Estimates from a network trained on simulations for materials that may not exist.

- Fe2Pt2H in Cmce: ML-DFT (r2SCAN) magnetic energy difference ΔE = E_other − E_FM (lowest-energy other order) 14 meV per magnetic atom
- Eu2HfTa5C5 in R-3m: ML-DFT (r2SCAN) imaginary part of the interband dielectric function at 1 eV 30
- K2MoGaBr6 in R-3: ML-r2SCAN+rVV10 electron effective mass in the ab plane 0.8 mₑ
- YMgPd in Imma: ML-DFT (r2SCAN) K/G 2.6